1. crystalline Ta3ZrMo4 on amorphous HfSiO4: ML-r2SCAN (remark: a learned potential made the glass; this method failed a lab check) effective work function (EWF) 4.13 eV
2. In0.0625Ga0.9375As0.9375P0.0625–In0.75Ga0.25As heterointerface (substrate: GaAs(001)): ML-HSE06 + spin-orbit coupling (remark: this method failed a lab check) valence band offset E_v(In0.0625Ga0.9375As0.9375P0.0625) − E_v(In0.75Ga0.25As) -0.27 eV
3. La3Si2 [#148], neutral Va_La defect, lanthanum-rich environment: ML-r2SCAN ΔE_f 1.76 eV
4. PtGe2(101) deposited on TiO2(100) (P42/mnm): ML-r²SCAN+rVV10 (remark: this method failed a lab check) work of interfacial separation 0.63 J/m2
5. LiNbO2(0001)/InP(100) junction, lattice match 4: ML-r²SCAN+rVV10 with HSE06 band edges valence band offset E_v(LiNbO2) − E_v(InP) 0.81 eV
6. amorphous As49S51: an ML model of a learned potential specific mass 3.21 g/cm3
7. Zn3Ta on amorphous ZrO2: ML-r2SCAN (remark: a learned potential made the glass) unrelaxed work of separation 1.19 J/m2
8. (110)-oriented Ti3Lu6Ge5 surface [#100]: ML-PBEsol γ_surf 1.53 J/m2
9. InSb3O6 [#206]: ML-r²SCAN+rVV10 electron band mass 1.02 m_e
10. AlAs0.4375P0.5625–AlP heterointerface (substrate: In0.1875Al0.8125P(001)): ML-HSE06 + spin-orbit coupling (remark: this method failed a lab check) valence band offset E_v(AlAs0.4375P0.5625) − E_v(AlP) 0.22 eV
11. VOF3 [P21/c], F and O on each other's sites, charge: 0: ML-r²SCAN+rVV10 swap energy ΔE_swap for two nearby atoms 0.28 eV
12. AuSn/AlGaN2(10-10) stack: ML-r²SCAN with HSE06 band edges (remark: this method failed a lab check) electron barrier height 1.88 eV